# A fitted model's guesses for known or invented materials

- InGaAs$_2$(110) contacted by NiB: ML-r2SCAN with HSE06 band edges (remark: this method failed a lab check) n-SBH -0.14 eV
- GaN(000$\bar{1}$) contacted by MoIr: ML-r2SCAN with HSE06 band edges (remark: this method failed a lab check) n-SBH 1.11 eV
- Pt3In on GaAs(110): ML-r2SCAN with HSE06 band edges (remark: this method failed a lab check) n-SBH 0.71 eV
- ErS on BeTe(001): ML-r2SCAN with HSE06 band edges (remark: this method failed a lab check; 4f levels left out) n-SBH 1.81 eV
- ZnO(000$\bar{1}$) contacted by ScB$_2$: ML-r2SCAN with HSE06 band edges (remark: this method failed a lab check) n-SBH -0.11 eV
- BAs(110) contacted by MgAu: ML-r2SCAN with HSE06 band edges (remark: this method failed a lab check) n-SBH 1.64 eV
- Si(111) contacted by Mo$_2$B: ML-r2SCAN with HSE06 band edges (remark: this method failed a lab check) n-SBH 0.50 eV
- ZnO(10$\bar{1}$0) contacted by ZrPt$_3$: ML-r2SCAN with HSE06 band edges (remark: this method failed a lab check) n-SBH -0.09 eV
- GaN(0001) contacted by ScNiGa$_2$: ML-r2SCAN with HSE06 band edges (remark: this method failed a lab check) n-SBH 0.95 eV
- Si(111) contacted by Hf$_2$Cu, with Sr segregation: ML-r2SCAN with HSE06 band edges (remark: this method failed a lab check) n-SBH 0.31 eV
- AlSb(001) contacted by AuPb$_2$: ML-r2SCAN with HSE06 band edges (remark: this method failed a lab check) n-SBH 1.08 eV
- Ge(111) contacted by ZrRuSi: ML-r2SCAN with HSE06 band edges (remark: this method failed a lab check) n-SBH 0.48 eV